# Properties predicted by machine learning for real and hypothetical materials

ML-r2SCAN+U run on CdCu3GeO6 (P21/c) finished: bulk modulus = 121 GPa
ML-r2SCAN and r2SCAN+rVV10 run on Sn₃SeS₈ (R-3m) finished: static dielectric constant = 19.0